Neural-network predictions for materials that may not exist.

Compound & Space group & Theory & Remark & Result \\
\hline
Ge1 O6 Ra2 Ti1 & Fm$\bar{3}$m, cubic & ML-G0W0 with spin-orbit coupling & - & predicted energy band gap 4.0 eV \\
hexagonal Ru(10$\bar{1}$0) deposited on tetragonal TeO$_2$(110) & - & ML-r2SCAN+rVV10 with HSE06 band edges & this method failed a lab check & E$_c$ − E$_F$ at the interface 2.1 eV \\